compound	space group	case	theory	remark	result
V₄Mn₃GdO₁₂	#148	v_Mn (q = 0), Mn-rich growth conditions	ML-r2SCAN+U	-	energy of formation 3.0 eV
Sn₂Al₃LaSr₂O₁₂	#142	Al_Sr	ML-r2SCAN with HSE06 band edges	further charges may be stable	E(0/-) - E_VBM 4.5 eV
VTa₁₃C₁₀	#122	-	ML-r2SCAN meta-GGA	-	bulk resistivity at room temperature 63 uOhm cm
Cr₂(SO₄)₃ (chromium(III) sulphate)	#14	-	ML-r2SCAN+U	-	effective mass of holes 15 m₀